Neural-network predictions for materials that may not exist (not simulated directly):

AgF8Zn3 (11-3) (Cm), from the bulk band edges by ML-hybrid DFT (HSE06) → ionization energy 9.21 eV